# Approximate values from a learned model for known or invented materials (not first-principles results)

[ML-r²SCAN+rVV10] 1T-PdTe2(0001)/cubic BaSnO3(110) interface, coincidence cell 2: interface dipole = -0.04 eV
[ML-r²SCAN+rVV10] SnBeN2 (space group Cm), at 300 K: median lifetime (heat carriers) = 29.8 ps
[ML-r²SCAN+U+rVV10 shifted to the HSE06 gap] Tl2Mn3Br8 (space group C2/m, #12): refractive index at 589 nm = 2.02
[ML-r2SCAN meta-GGA] Zr9Ga4Cu3Si2Rh9 (space group P1): interband ε2 (1.25 eV) = 26.1
[ML-r²SCAN+rVV10] amorphous In7Ga6Ge45Se42 (remark: a learned potential made the glass): mean coordination = 3.3
[ML-r2SCAN meta-GGA] Co2NiPt2 (space group P4/m, #83): volume = 12.8 Å³/atom
[ML-r2SCAN meta-GGA] Ba2Mg6ZnIn (space group R-3m, #166): resistivity times mean free path = 37.9 ×10⁻¹⁶ Ω m²
[ML-r2SCAN meta-GGA] Y2RhGa3Al4 (space group P4/mmm, #123): reflectance (633 nm) = 58.2 %
[ML-r2SCAN meta-GGA] MgZnSnO4 (space group Imma): strongest infrared line's intensity = 966 km/mol
[ML-r²SCAN+U shifted to the HSE06 gap] MgPt2Si4O12 (space group C2, #5): birefringence at long wavelengths = 0.111
[ML-r2SCAN meta-GGA] Ca6Pt2O (space group P21/c, #14): volume = 25.0 Å³/atom
[ML-r2SCAN meta-GGA] ScDy2Al (space group Cmcm, #63): formation energy with spin-orbit coupling = -0.24 eV/atom